| formula | symmetry | system | method | result |
|---|---|---|---|---|
| K5Ca2USn2Se6S6 | P21/c | at 300 K | ML-r2SCAN+rVV10 | isotopically pure lattice thermal conductivity 0.54 W/(m K) |
| K3NaNb3VSe12 | P21/c | - | ML-r2SCAN+rVV10 | mean lattice thermal conductivity with one isotope of each element at 300 K by the Boltzmann equation in r2SCAN 0.40 W/(m K) |
| tetragonal Mg2SiTe4 | I-42m | temperature: 300 K | ML-r2SCAN+rVV10 | isotopically pure lattice thermal conductivity 3.3 W/(m K) |
| cubic Cs8HfMgCd2Sb10 | Fd-3m | temperature: 300 K | ML-r2SCAN+rVV10 | isotopically pure lattice thermal conductivity 0.35 W/(m K) |
| MnIn2O4 | Cmmm | at 300 K | ML-r2SCAN+U | isotopically pure lattice thermal conductivity 12.9 W/(m K) |
| tetragonal TaNbO2F6 | I41/a | temperature: 300 K | ML-r2SCAN+rVV10 | isotopically pure lattice thermal conductivity 1.66 W/(m K) |
| orthorhombic BiCa2O2(PO4) | Pnma | temperature: 300 K | ML-r2SCAN meta-GGA | isotopically pure lattice thermal conductivity 2.00 W/(m K) |
| monoclinic La2SnS5 | P21/c | temperature: 300 K | ML-r2SCAN meta-GGA | isotopically pure lattice thermal conductivity 1.30 W/(m K) |